Estimates for ideal, clean interfaces

Formula  Method  Remark  Work per unit area to separate the interface into two free surfaces [J/m2]
R-3m AgScO2(0001) on P42/nmc HfO2(101)  surrogate r2SCAN+rVV10  -  1
ZrB2(10-11)/AuSn4(010)  surrogate r2SCAN+rVV10  -  1.9
Fm-3m PaAs(100) on P-4m2 AlGaAs2(100) [zincblende (110)]  surrogate r2SCAN+rVV10  this method failed a lab check: work of separation  1.1
Ti5Si4(101)/TiRe(100)  surrogate r2SCAN+rVV10  -  5.8
Bi(01-12)/InBO3(10-14)  surrogate r2SCAN+rVV10  this method failed a lab check: work of separation  0.4
Pm-3m PrHg(100) on Immm V3B4(001)  surrogate r2SCAN+rVV10  -  3.1
Mo3B2(100)/TiGe2(111)  surrogate r2SCAN+rVV10  -  3.7
RbF(100)/RbO(001)  surrogate r2SCAN+rVV10  -  0.2